Machine-learning estimates, not calculations

We ran ML-predicted HSE06 on Lu incorporated on the Hf sublattice adjacent to interstitial vanadium in baddeleyite-type hafnium oxide and found that its binding energy E_b (isolated defects minus complex) for Lu(Hf)⁻ + vanadiumᵢ³⁺ ⇌ (Lu(Hf)-vanadiumᵢ)²⁺ is 0.93 eV. We ran ML-predicted HSE06 on a nearest-neighbor pair of a V_N vacancy and substitutional Sc on the Si sublattice in β-Si3N4 and found that its stabilization energy of the pair in Sc_Si(-1) + v_N(0) → Sc_Si–v_N(-1) is 1.63 eV. When the F_N-Y_Ga complex in hexagonal GaN is calculated with surrogate HSE06, the energy gain upon F_N(0) + Y_Ga(0) → F_N–Y_Ga(0) is 0.8 eV. When a complex of tantalum at a molybdenum site and interstitial fluorine in molybdenite (MoS2) (P63/mmc) is calculated with estimated HSE06, the energy gain upon Ta_Mo(-1) + F_i(-1) → Ta_Mo–F_i(-2) is -0.32 eV. We ran ML-estimated HSE06 on a single Zr interstitial in the first coordination shell of an extra Co atom between lattice sites in monoclinic ZrO2 (P21/c) and found that its binding energy of the complex formed via Co_i(+2) + Zr_i(+4) → Co_i–Zr_i(+6) is -1.15 eV. When a complex of Ti at a Ga site and an extra, interstitial H atom in CuAu-I ordered InGaAs2 (P-4m2) (an ordered alloy) is calculated with surrogate HSE06, the binding energy in the neutral charge state is 0.08 eV. We ran ML-estimated HSE06 on the nearest-neighbour configuration of one As atom in place of a host Si atom and a single Cu interstitial in α-quartz SiO2 and found that its binding energy when E_F lies at the valence band's top is -2.2 eV. We ran ML-predicted HSE06 on Na at an interstitial site and substitutional W on the Zr site side by side in zircon, ZrSiO4 and found that its pair binding energy at total charge -3 is 1.44 eV.